In place of calculations or measurements, all entries below give a machine-learned model's estimate of what the named method would yield. Some random noise has been added.

Surrogate r2SCAN predicts the solute segregation energy (energy with the dopant at its preferred interface site less that with it in the semiconductor) for the Cr interstitial at the interface of Ge(001) with an overlayer of ZrGe (remark: an idealized interface) to be -2.81 eV.
When the Ga3TeV cluster in Si (Fd-3m) is treated with surrogate HSE06, the vacancy-dopant cluster binding energy (amount by which the neutral cluster lies below all its isolated neutral parts) is 7.0 eV.
The surrogate HSE06 number for the interstitial trapping energy of the H_i defect bound to a dopant-vacancy complex of composition NV in Ge (Fd-3m) (remark: all defects neutral) is 3.0 eV.
In surrogate HSE06, the defect-defect binding energy associated with the Br_O substitutional defect paired with Pt occupying one Al site at nearest-neighbour distance in α-Al2O3 (remark: all defects neutral) is about 1.0 eV.
Turning to the Pb(111)/NbB(010) (CrB structure) junction incorporating C at 1.55 monolayer coverage (remark: not checked against measurements), the surrogate r2SCAN film-substrate work of separation (including relaxation, with the impurity remaining on the surface where it is more stable) amounts to 0.3 J/m2.
Checked the surrogate r2SCAN interface segregation energy (referenced to the dopant inside the semiconductor, negative if the best interface site attracts it) for the IrSn2/Si(110) heterointerface hosting P substituting for Si (remark: an idealized interface) and got -0.3 eV.
Using surrogate r2SCAN, we find that the segregation energy per dopant atom for interstitial Zn at the interface of amorphous ScTaO4 on Si(001) (remark: an idealized interface; a learned potential made the glass) is -1.6 eV.
What does surrogate r2SCAN give for the best-site segregation energy (interface minus semiconductor interior) of F at an interstitial site at the junction of V3Ge and Si(111) (remark: an idealized interface)? -0.82 eV.
The surrogate r2SCAN number for the interfacial segregation energy of the Co interstitial in the interfacial region of Mo/Si(001) (remark: an idealized interface) is -2.5 eV.
